At the ML-DFT-HSE06 level, Sr$_{4}$TiSi$_{3}$O$_{12}$(10$\bar{1}$4) in R$\bar{3}$c, No. 167 (from the bulk band edges) shows a valence band maximum below the vacuum level of 6.7 eV. According to ML-r2SCAN+rVV10, a (210)-oriented surface of barium antimonide (Ba$_{2}$Sb) in Fm$\bar{3}$m, No. 225 has a work function of 2.3 eV. According to ML-DFT-r2SCAN, a (001)-oriented surface of hafnium vanadium phosphide (HfVP) in Pnma, No. 62 has a surface formation energy of 2.5 J/m². At the ML-r2SCAN+rVV10 level, a film of TaTe$_{4}$(100) [P4/mcc] on Ti$_{2}$InN(10$\bar{1}$1) [P6$_{3}$/mmc] (remark: this method failed a lab check) shows a work of separation of 1.5 J/m². According to ML-DFT-r2SCAN, the Y-Ag-Cr compound Y$_{3}$Ag$_{2}$Cr$_{4}$ in C2/m, No. 12 has an estimated E$_{gap}$ of 0.0 eV. At the ML-DFT-r2SCAN level, melt-quenched amorphous Si$_{57}$Ir$_{38}$Fe$_{5}$ (remark: a learned potential made the glass) shows a formation energy per atom (E$_{form}$) of -0.4 eV/atom. According to ML-DFT-r2SCAN, strontium platinum phosphide (Sr$_{3}$Pt$_{2}$P$_{3}$) in Cmcm, No. 63 has an α$_{V}$/3 at room temperature of 13 10⁻⁶/K. At the ML-r2SCAN with hybrid band edges level, the Sn$_{0.8}$Mg$_{0.2}$O$_{1.8}$/ML MoTe$_{2}$ insulator-semiconductor interface (remark: a learned potential made the glass; this method failed a lab check) shows an electron barrier height of -1.2 eV. At the ML-DFT-HSE06 level, Li-site Mg (MgLi) in lithium iridium oxide (Li$_{3}$IrO$_{3}$) in Immm, No. 71 (remark: further charges may be stable) shows a trap level E$_{t}$ − E$_{v}$ (+/0) of 2.0 eV. At the ML-DFT-r2SCAN level, a neutral vacant W site (VW) in Nb-W-Mo compound Nb$_{3}$W$_{2}$Mo$_{4}$ in P$\bar{3}$m1, No. 164 (W-rich regime) shows a defect formation energy of 3.7 eV. At the ML-DFT-r2SCAN level, Zn$_{8}$Ti$_{7}$GeN$_{16}$ in P1, No. 1 shows a shear modulus G of 66 GPa. At the ML-r2SCAN on a learned potential's paths level, K$_{i}$ diffusion in potassium calcium cadmium phosphide (K$_{2}$CaCdP$_{2}$) in Ibam, No. 72 (ion charge: 3, path: the easiest) shows an E$_{mig}$ of 0.2 eV. At the ML-DFT-HSE06 level, Na on Cd's site in CdZnSi2P4 in I-4 (remark: further charges may be stable) shows a trap level E$_{t}$ − E$_{v}$ (0/−) of 0.2 eV. At the ML-DFT-r2SCAN level, RbNbO3 in Fd-3m shows a bulk modulus B of 137 GPa. According to ML-DFT-r2SCAN, iron zinc vanadium oxide (FeZn$_{2}$VO$_{6}$) in P$\bar{1}$, No. 2 has a high-frequency dielectric constant of 5.4. At the ML-DFT-r2SCAN level, a (011)-oriented surface of Y-Ni-Ag compound Y$_{4}$Ni$_{3}$Ag in Pmm2, No. 25 shows a work function of 3.0 eV. At the ML-r2SCAN, quasi-harmonic to first order level, GdBeB$_{3}$O$_{7}$ in Pc, No. 7 shows an average linear CTE at room temperature (r2SCAN) of 6 10⁻⁶/K. At the ML-DFT-r2SCAN level, Na and Sc on each other's sites in K2NaScO3 in Cmme (charge: 0) shows an antisite pair formation energy (nearby sites) of 1.3 eV. At the ML-DFT-HSE06 level, Zr$_{20}$H$_{22}$Cl$_{2}$B$_{2}$O$_{6}$PdSe$_{2}$ in P$\bar{1}$, No. 2 shows an estimated E$_{gap}$ of 0.0 eV. At the ML-DFT-r2SCAN level, a (112)-oriented surface of NbO(VO$_{4}$) in P$\bar{4}$m2, No. 115 shows a surface formation energy of 0.7 J/m². At the ML-DFT-HSE06 level, rubidium titanium hydride (RbTiH$_{3}$) in P$\bar{1}$, No. 2 shows a high-frequency dielectric constant of 4.3. According to ML-r2SCAN+rVV10, indium tin sulfide (In$_{4}$SnS$_{7}$) in P$\bar{6}$m2, No. 187 (remark: without LO-TO splitting) has a highest optical phonon frequency at Γ of 330 1/cm. At the ML-r2SCAN+rVV10 level, Ti(0001) bonded to AlF$_{3}$(10$\bar{1}$0) (rhombohedral trifluoride type) (remark: this method failed a lab check) shows a work of separation of 1.4 J/m². At the ML-HSE06+SOC level, the AlAsP (P fraction 0.75)/InP heterojunction on a (001) GaAs substrate (remark: this method failed a lab check) shows an E$_{c}$(InP) - E$_{c}$(AlAs$_{0.25}$P$_{0.75}$) of 0.0 eV. At the ML-DFT-HSE06 level, antisite Se on the As sublattice (SeAs) in AgGa$_{2}$AsSe$_{2}$ in I$\bar{4}$m2, No. 119 (remark: further charges may be stable) shows a trap level E$_{t}$ − E$_{v}$ (+/0) of 0.9 eV. According to ML-r2SCAN+rVV10, La$_{3}$PBr$_{3}$ in I4$_{1}$32, No. 214 has a heat of formation of -2.0 eV/atom. According to ML-r2SCAN+rVV10, amorphous Ge29Se61Si10 (remark: a learned potential made the glass) has a ρ of 4.0 g cm⁻³. According to ML-DFT-r2SCAN, Pt$_{3}$Ta/HfSiO$_{4}$ (remark: a learned potential made the glass; this method failed a lab check) has an effective metal work function of 4.9 eV. At the ML-DFT-r2SCAN level, yttrium arsenide(20$\bar{2}$1) in P$\bar{6}$m2, No. 187 shows a surface formation energy of 1.0 J/m². At the ML-DFT-r2SCAN level, laurionite-type lead iodide hydroxide (remark: without LO-TO splitting) shows a highest optical phonon frequency at Γ of 3571 1/cm. At the ML-DFT-HSE06 level, a (110)-oriented surface of aluminum molybdenum nitride (AlMo$_{2}$N$_{5}$) in P2/c, No. 13 (from the bulk band edges) shows a valence band maximum below the vacuum level of 6.3 eV. At the ML-r2SCAN+rVV10 level, ML HfSe$_{2}$ in contact with Tl(10$\bar{1}$0) shows an unrelaxed work of adhesion of 0.5 J/m².